Rough figures, taken from calculations and perturbed at random

Calculations on Al-site Zr with an adjacent Al vacancy [-2] in AlN (P63mc) (wurtzite) with approximate HSE06 yield a migration energy (in all three dimensions) of 2.9 eV.
Calculations on the +2 state of Ta(i) in Sc2O3 (bixbyite, unpaired electrons: 3) with approximate r2SCAN (remark: If the spin changes on the way, to 1 unpaired electrons, the barrier in r2SCAN could be as low as 2.02 eV; If the spin changes on the way, to 1 unpaired electrons, the barrier in HSE06 could be as low as 2.12 eV) yield a migration enthalpy (in all three dimensions) of 2.23 eV.
With approximate r2SCAN, we obtain for Al_B with a neighbouring V_B in charge state -3 in BN (zinc-blende) an energy barrier for diffusion (excluding formation) (in all three dimensions) of 3.22 eV.
Calculations on Cr substituting Nb and migrating via a Nb vacancy in Nb (Im-3m) (bcc) with approximate r2SCAN yield a migration barrier (in all three dimensions) of 0.64 eV.
Calculations on the Pt interstitial in charge state +2 in ZrSiO4 (I41/amd) (zircon-type) with approximate r2SCAN yield a rate-limiting migration barrier (along [0 0 1]) of 0.66 eV.
With approximate r2SCAN, we obtain for Ru_int carrying total charge 0 in BAs (F-43m) (zinc-blende, unpaired electrons: 2) a diffusion barrier (in all three dimensions) of 1.94 eV.
With approximate r2SCAN, we obtain for Se on the Si site paired with a Si vacancy, q = 0 in silicon (unpaired electrons: 2) (remark: If the spin changes on the way, to 0 unpaired electrons, the barrier in r2SCAN could be as low as 2.00 eV; If the spin changes on the way, to 0 unpaired electrons, the barrier in HSE06 could be as low as 2.01 eV) a kinetic barrier to long-range diffusion (in all three dimensions) of 2.01 eV.
Calculations on Hf(i) with charge +4 in CdTe (zinc-blende) with approximate HSE06 yield a migration barrier (in all three dimensions) of 1.54 eV.
Calculations on Cr on interstitial sites in charge state +1 in Si2N2O (orthorhombic, unpaired electrons: 5) with approximate r2SCAN yield a migration energy (along [0 0 1]) of 0.43 eV.
Calculations on Ta_i(+4) in SiC (3C, unpaired electrons: 1) with approximate r2SCAN yield a migration barrier (in all three dimensions) of 2.4 eV.
With approximate r2SCAN, we obtain for the +1 state of interstitial Cl in LiTaO3 (R3c) (rhombohedral) an energy barrier for diffusion (excluding formation) (in all three dimensions) of 1.23 eV.
With approximate r2SCAN, we obtain for interstitially diffusing P in the +3 charge state in GeO2 (rutile) a migration barrier (in all three dimensions) of 3.24 eV.
With approximate HSE06, we obtain for C_int^+4 in ZnO (P63mc) (wurtzite) a long-range migration barrier (within the (0 0 1) plane) of 1.68 eV.
With approximate r2SCAN, we obtain for F_i, q = -1 in rhombohedral LaAlO3 a kinetic barrier to long-range diffusion (in all three dimensions) of 0.7 eV.
Calculations on Se on S moving with a neighbouring V_S in charge state 0 in zinc-blende ZnS with approximate HSE06 (remark: The r2SCAN search in 64 sites also met a path whose top is at only about 2.9 eV; The lowest form's or the saddle's largest moves, in the smaller cell and then in HSE06, add up to over 0.8 Å, so HSE06's value is less sure) yield a migration barrier (in all three dimensions) of 3.36 eV.